ML-r2SCAN gives CaIrAl4As2 (R-3m) a resistivity at 300 K of 27.6 μΩ cm.
ML-PBEsol gives Zr2VPdN (P4/mmm, tetragonal) a resistivity at 300 K of 40.5 μΩ cm.
ML-r2SCAN gives GdAl2Ag5P2 (Fm-3m, cubic) a resistivity at 300 K of 35.9 μΩ cm.
ML-PBEsol predicts that Ru5Cu (Cmmm, orthorhombic) has a resistivity at 300 K of 20.7 μΩ cm.
ML-r2SCAN predicts that YP (Fm-3m, cubic) has a resistivity at 300 K of 27.8 μΩ cm.
ML-PBEsol + spin-orbit coupling gives YIrGe (I41md, tetragonal) a resistivity at 300 K of 85 μΩ cm.
ML-r2SCAN gives CaLuIrAu (F-43m, cubic) a resistivity at 300 K of 9.8 μΩ cm.
ML-r2SCAN predicts that VFe2 (I4/mmm, tetragonal) has a resistivity at 300 K of 12.5 μΩ cm.
ML-r2SCAN gives Y8Rh5C12 (C2/m, monoclinic) a resistivity at 300 K of 95 μΩ cm.
ML-r2SCAN gives Nb7SiP16Pd7Au (P1, triclinic) a resistivity at 300 K of 82 μΩ cm.
ML-r2SCAN gives Y2Mn2NiB6 (Cmmm, orthorhombic) a resistivity at 300 K of 43.7 μΩ cm.
ML-r2SCAN gives BaRh4B4 (P42/nmc) a resistivity at 300 K of 60 μΩ cm.
ML-PBEsol predicts that NbCrB4 (P6/mmm) has a resistivity at 300 K of 16.9 μΩ cm.
ML-PBEsol gives Ni5B10Rh7O7 (Pmmm, orthorhombic) a resistivity at 300 K of 18.6 μΩ cm.
ML-r2SCAN predicts that Ni5Sn3 (Cmmm, orthorhombic) has a resistivity at 300 K of 18.4 μΩ cm.
ML-r2SCAN gives Ti4GaN2 (Cmcm, orthorhombic) a resistivity at 300 K of 34.1 μΩ cm.